Crystal & Space group & Theory & Direct absorption onset at α = 10 μm⁻¹ [eV] \\
\hline
Ru2O3(SO4) & Pmn21 & ML-r2SCAN+rVV10 shifted to the HSE06 gap & 1.92 \\